Crystal & Space group & Method & Young's modulus [GPa] \\
\hline
PoAg2In2 & I4/mmm, tetragonal & ML-r2SCAN+rVV10 & 34.3 \\
KY2MnO5 & Immm, orthorhombic & ML-r2SCAN+U & 159 \\
KPd8Se4Br8 & C2/m, monoclinic & ML-r2SCAN & 20.0 \\
NaCoPO4 & P21/c, monoclinic & ML-r2SCAN+U & 50 \\
Y2Hf18Ge3Bi7 & Pnnm & ML-r2SCAN & 141 \\
KSr2Ta3Ru8Sn5 & P4/mmm, tetragonal & ML-r2SCAN+rVV10 & 86 \\
CaPd3Sn & Amm2, orthorhombic & ML-r2SCAN & 77 \\
YScInSb & P6mm & ML-r2SCAN & 88 \\
Ag3AlTe4 & I-42m, tetragonal & ML-r2SCAN+rVV10 & 19.0 \\
Ni2MnLa & I4/mmm, tetragonal & ML-PBEsol & 81 \\
Cu2Ga7 & Pbam & ML-r2SCAN & 71 \\
Sb3AsTe3 & R-3m & ML-r2SCAN+rVV10 & 56 \\
PbMo2O8 & I-4, tetragonal & ML-r2SCAN+U & 60 \\
Bi2Te3 & P-3m1, trigonal & ML-r2SCAN & 36.7 \\
CuZnAl2 & R-3m, rhombohedral & ML-r2SCAN & 118 \\
Mg4Br5In & P4/mmm, tetragonal & ML-r2SCAN & 33.4 \\
Sr2NiPd & R3m, rhombohedral & ML-r2SCAN+rVV10 & 31.6 \\
ordered Li10Sc3Al4.5In2.5O20 & P2/m, monoclinic & ML-r2SCAN+U & 209 \\
K2MgCl4 & Imma, orthorhombic & ML-r2SCAN+rVV10 & 29.0 \\
Ca4LaIr & I4/m & ML-r2SCAN & 34.0 \\
Sr2NiAuN & Cm, monoclinic & ML-r2SCAN & 75 \\
Sc15Mn7SbP7 & R3m, rhombohedral & ML-r2SCAN & 127 \\
ZnSn3Ta & P-1, triclinic & ML-r2SCAN & 78 \\
Co3RhO6 & P21/m, monoclinic & ML-r2SCAN & 282 \\
Lu12Re5C15 & P-62m, hexagonal & ML-r2SCAN & 237 \\
Sc3AlSb & P21/m & ML-r2SCAN+rVV10 & 108 \\
La2Cu3O6 & Cmm2 & ML-r2SCAN+U & 121 \\
Ba3MoN5 & I4/mcm & ML-r2SCAN & 92 \\
Hf2TiAl & P4/mmm, tetragonal & ML-r2SCAN & 153 \\
Cr2In3Bi & I-42d, tetragonal & ML-r2SCAN+rVV10 & 55 \\
LiMg6Ga2AlTe9 & C222, orthorhombic & ML-r2SCAN+rVV10 & 33.0 \\
Mn10Cu5As9 & R32, rhombohedral & ML-r2SCAN & 94 \\